Surrogate-model predictions

We ran ML-predicted HSE on the lutetium–zirconium complex (Lu$_{Hf}$–Zr$_{Hf}$) in o-HfO$_2$ (Pca2$_1$) and found that its binding energy (positive if they attract) (Lu_Hf(+1) + Zr_Hf(0) → Lu_Hf–Zr_Hf(+1)) is 0.01 eV.